Hf2Th7B2O21 (Pnma, No. 62); ML-r²SCANh; static dielectric constant: 21.7
Y2SnSb (Cmcm); ML-HSE06; predicted band-gap energy: 0.00 eV
Ti6In2FeSiP7 (P4/mmm, No. 123); ML-r2SCAN; electrical resistivity at 300 K: 41.3 μΩ-cm
film of Pa-3 platinum diarsenide (100) on I-42m Cu2ZnSiTe4(001); ML-r²SCAN+rVV10 with HSE06 band edges; VBO (film relative to the substrate): -0.04 eV
interface of β-AlIn0.5Ga0.5O3 with β-(Al0.75In0.25)2O3, strained to β-Al0.25In0.25Ga1.5O3 (−201); an ML model of a dielectric-dependent hybrid + spin-orbit coupling (remark: this method failed a lab check); CBO (second layer relative to the first layer): 0.68 eV
K2Pd3US6 (Fmmm); ML-r2SCAN; predicted band-gap energy: 0.25 eV
bismuth selenobromide (BiSeBr) (Pnma, No. 62), 300 K; ML-r²SCAN+rVV10; k_L (no isotope scattering): 1.06 W m⁻¹ K⁻¹
Co3Sr/a-HfO2 stack; ML-r2SCAN (remark: a learned potential made the glass); unrelaxed W_sep: 2.23 J/m²